{"formula": "rhombohedral BaF₃", "sg": "R3̄m", "xc": "ML-r²SCAN", "effective mass of electrons [m_e]": 11}